Output of a DFT surrogate for materials that may not exist

At the ML-DFT-r2SCAN level, the interchange of one Br atom and one C atom in monoclinic C14H18BrNO4S (P21) (charge: 0) shows an energy to exchange two nearby atoms of 2.96 eV.
At the ML-r²SCAN+rVV10 with HSE06 band edges level, the TbAs(100)/Sb2Te3(0001) contact (remark: this method failed a lab check; 4f levels left out) shows an electron barrier of -0.25 eV.
According to ML-r²SCAN+rVV10 with HSE06 band edges, P-1 HfZrO4(101) [baddeleyite (-101)] on Pm-3m KMgH3(110) has a valence offset (film less substrate) of -1.44 eV.
According to ML-DFT-r2SCAN, Lu3Si5 on AlGaAs2(110) has an interface energy of 0.08 J/m².
According to ML-DFT-r2SCAN, Rh with P in solid solution (700 K) has a free energy of segregation to grain boundaries of -1.46 eV.
At the ML-DFT-r2SCAN level, trigonal SnRe2O8 (P-3m1) shows an estimated band gap of 3.07 eV.
According to ML-r²SCAN+rVV10, ZrSi2(010) on top of CaS(100) (remark: this method failed a lab check) has a work of separation of 0.98 J/m².
At the ML-DFT-HSE06 level, amorphous Sb83Al17 oxide (remark: a learned potential made the glass) shows an estimated gap with tail states of 3.55 eV.
According to ML-DFT-HSE06, a missing nitrogen atom in triclinic C28H20N6 (P-1) (remark: further charges may be stable) has a transition level above valence band (+1/0) of 0.15 eV.
At the ML-DFT-r2SCAN level, monoclinic NaFrGeF6 (C2/c) shows an estimated band gap of 6.74 eV.
According to ML-DFT-r2SCAN, the (001) surface plane of monoclinic Ga2VMoO6 (C2/c) has an ionization energy of 4.68 eV.
At the ML-DFT-r2SCAN level, the interchange of one B atom and one Mn atom in tetragonal Mn5B2N (I4/mcm) (charge: 0) shows an energy to exchange two nearby atoms of 3.88 eV.